| Compound | Space group | Theory | Remark | Result |
|---|---|---|---|---|
| Nb2CrAg2 | P-3m1 | ML-r2SCAN+U | - | shear modulus 41.1 GPa |
| Sr(001)/Fe2P-structured Pd2Si(10−11) | - | ML-r2SCAN+rVV10 | this method failed a lab check | ideal work of separation (W_sep) 2.02 J m⁻² |